Task: estimate the ML-r²SCAN result for Y8USe3S4 in R-3m.
Answer: lightness (L*) 74.4

Q: What does ML-r²SCAN give for Sc2P3 in R-3m?
A: The lightness (L*) is 74.7.